Estimates from a network trained on simulations for materials that may not exist (not simulated directly):

We ran ML-HSE06 on a Se dopant on a P site (Se_P) in ordered MgSiAs1.5P0.5 (space group No. 5) (remark: further charges may be stable) and found that its (+1/0) donor level above the valence band is 1.68 eV. When interstitial H in WSe2 (space group P63/mmc) is calculated with ML-r2SCAN+rVV10 with HSE06 band edges (remark: further charges may be stable), the (+1/0) donor level above the valence band is 1.16 eV. We ran ML-DD-RSH-CAM on a Si-on-Ga antisite (Si_Ga) in Ga2SiTe (space group No. 122) (remark: further charges may be stable) and found that its (+1/0) donor level above the valence band is 1.33 eV. We ran ML-HSE06 on N on O's site in BeO (space group P42/mnm) (remark: further charges may be stable) and found that its (+1/0) donor level above the valence band is 1.20 eV. When a C dopant on an O site (C_O) in hafnium molybdate (HfMo2O8) (space group No. 15) is calculated with ML-HSE06 (remark: further charges may be stable), the (+1/0) donor level above the valence band is 3.36 eV. When Y on Cd's site in Na6CdCl8 (space group Fm-3m) is calculated with ML-DD-RSH-CAM (remark: further charges may be stable), the (+1/0) donor level above the valence band is 6.24 eV. When B vacancy in B6N6H10 (space group C2/c) is calculated with ML-HSE06 (remark: further charges may be stable), the (+1/0) donor level above the valence band is 1.77 eV. When a W dopant on a Ta site (W_Ta) in 1:2 ordered perovskite barium magnesium tantalum oxide is calculated with ML-r2SCAN with HSE06 band edges (remark: further charges may be stable), the (+1/0) donor level above the valence band is 3.72 eV. We ran ML-r2SCAN with HSE06 band edges on a Ba vacancy (V_Ba) in BaCd2Sb2 (space group No. 62) (remark: further charges may be stable) and found that its (+1/0) donor level above the valence band is 0.01 eV. When a Se dopant on an As site (Se_As) in Ba2MgAs2 (space group No. 36) is calculated with ML-r2SCAN+rVV10 with HSE06 band edges (remark: further charges may be stable), the (+1/0) donor level above the valence band is 1.48 eV. We ran ML-DD-RSH-CAM on a B dopant on a P site (B_P) in ZnSnP14 (space group No. 62) (remark: further charges may be stable) and found that its (+1/0) donor level above the valence band is 0.30 eV. When a S-on-Hg antisite (S_Hg) in ordered Hg0.5Cd0.5S (space group No. 31) is calculated with ML-DD-RSH-CAM (remark: further charges may be stable), the (+1/0) donor level above the valence band is 0.82 eV.